Machine-learning estimates, not calculations

- BN in F-43m, nearest-neighbor pair of Mo at a B site and a C atom occupying a B site: ML-predicted HSE06 (remark: shallow levels aren't counted) transition level above valence band (+1/0) 4.08 eV